Learned estimates of DFT results.

We ran ML-r²SCAN on iridium indium phosphide (IrInP) (P21/c, No. 14) and found that its interband ε2 (1.5 eV) is 17.
When In6MgNa2Pt6Sc3 (Cmcm, No. 63) is calculated with ML-r²SCAN, the cohesive energy is 4.4 eV/atom.